Estimated by a model fitted to DFT

1. V(110) on an AuSn(10-10) substrate: ML-r2SCAN+rVV10 ideal work of separation 3 J/m²
2. LaMg2(110) on a Cs2TeCl6(110) substrate: ML-r2SCAN+rVV10 (remark: this method failed a lab check: work of separation) ideal work of separation 1.47 J/m²
3. PtSn(10-10) on a Bi2MgO6(110) substrate: ML-r2SCAN+rVV10 (remark: this method failed a lab check: work of separation) ideal work of separation 2.56 J/m²
4. VTc(110) on a BaTe3(100) substrate: ML-r2SCAN+rVV10 (remark: this method failed a lab check: work of separation) ideal work of separation 2.59 J/m²